Estimates, from a fitted model

Columns: ML-estimated band-gap energy [electron volts]; ML-estimated melting point [K]; ML-estimated volume modulus [GPa]; ML-estimated highest optical phonon frequency [cm-1]
rubidium silver zirconium telluride (RbAgZrTe₃), 0.54 1200 26.6 191
Ag0.09Na2.91MoO4F, 4.38 1000 43.2 948
Hg₂.₇Cd₀.₃AsSe₄Br, 2.06 770 27.7 284
RbTe0.74Ge0.26Br3, 1.85 710 13.4 240
Cs1 O7 S2 Ta1, 4.42 1100 25.0 1163
KY₀.₉Sc₀.₁GeS₄, 2.98 1300 28.2 437
As1 Os1 V1 [P2₁/c], 0.50 1800 183 295
HfZr2Se6 [P-31m], 1.02 1600 35.0 247
Sc₃Ag₀.₈₂SnS₆.₆₅Te₀.₃₅, 1.49 1500 71 390
Lu1 Na1 P2 Se6, 2.10 1100 29.8 454
manganese magnesium gallium oxide (Mn₀.₇₃₆Mg₀.₁₈₄Ga₂O₄), 3.67 1800 185 744
I4 O13 Y2, 4.27 980 43.5 821
La3NiYTe7 [P63], 0.28 1600 48.4 197
MnCl2O6, 3.44 400 15.0 1129
Cs₀.₀₈Li₀.₉₂LaSiS₄, 3.85 1400 40.2 564
Ba0.9Sr0.1NaSb [P63/mmc], 1.09 1300 28.6 182